a-AlSiYOx (Al:Si:Y = 43:29:28) / ML-DFT-r2SCAN (remark: a learned potential made the glass) / static dielectric constant 10
Au3 In2 Sn2 (#12) / ML-DFT-r2SCAN / modulus of rigidity 15 GPa
largely disordered La3Ru on amorphous HfO2 / ML-DFT-r2SCAN (remark: a learned potential made the glass) / unrelaxed work of adhesion 3.5 J m⁻²
RhIrTa2Te4 (P-1), (010) surface / ML-DFT-r2SCAN / work function φ 4.5 eV
As3 P4 Ti1 Y1 (#139) / ML-DFT-r2SCAN / formation enthalpy -0.6 eV atom⁻¹
CoGaSO6 (P42nm) / ML-r2SCAN+U / formation enthalpy -1.4 eV atom⁻¹
B2 Mg3 Ni7 (#166) / ML-r2SCAN, quasi-harmonic to first order / r²SCAN orientation-averaged coefficient of linear thermal expansion at 300 K 11 ppm/°C
VPd3 on Si(001) / ML-r2SCAN with HSE06 band edges (remark: this method failed a lab check) / electron injection barrier 0.6 eV
Cr1 Ga1 Mn2 O5 (#55), at 300 K / ML-r2SCAN+U / phonon thermal conductivity of the isotopically pure crystal 10 W/mK
RbSn(SO4)F (P-1) / ML-DFT-HSE06 / ε∞ 2.7
C1 Os1 Re4 (#166), neutral missing osmium atom (VOs), Os-rich / ML-DFT-r2SCAN / E_f 3.0 eV
Co1 Rh1 Sc4 Y2 (#9) / ML-DFT-r2SCAN / modulus of rigidity 23 GPa
Ag/β-Ga2O3 (-201) contact / ML-r2SCAN with HSE06 band edges (remark: this method failed a lab check) / electron injection barrier 1.0 eV
Am2 Br6 Cs1 (#162) / ML-DFT-HSE06 / predicted energy band gap 0.0 eV
Au1 Ba4 Mn1 N1 (#38) / ML-DFT-r2SCAN / predicted energy band gap 0.0 eV
Ni5 Zr1 (#65) / ML-DFT-r2SCAN / bulk modulus K 196 GPa